zinc tin phosphide [I-42d], Li incorporated on the Zn sublattice (Li$_{\mathrm{Zn}}$) by ML-DD-RSH-CAM (remark: further charges may be stable) -> (-1/0) acceptor level above the valence band 0.01 eV
ZnW$_{2}$C$_{2}$ [Pmmn], neutral Zn vacancy (V$_{\mathrm{Zn}}$), Zn-rich limit by ML-r²SCAN -> formation energy E$_{f}$ 0.64 eV
SnMgAs$_{2}$ [I-42d], single Sn ↔ Mg site swap, charge: 0 by ML-r²SCAN+rVV10 -> formation energy of a close antisite pair 0.85 eV
monolayer GeS on Td-MoTe2 by ML-r²SCAN+rVV10 -> W$_{ad}$ (unrelaxed) 0.31 J/m²
BaC6 [P63/mmc], (0001) surface by ML-r²SCAN -> work function 2.62 eV
Nd<sub>3</sub>InS<sub>6</sub> (neodymium indium sulfide) [Pnnm], (010)-oriented surface by ML-r²SCAN -> surface energy σ 0.81 J/m²
Sn2Se3 [P21/c], (100) surface by ML-r²SCAN+rVV10 -> ionization potential 5.39 eV
LiRbCsI$_{3}$ [Cmcm] by ML-r²SCAN+rVV10 -> effective mass of electrons 0.36 m_0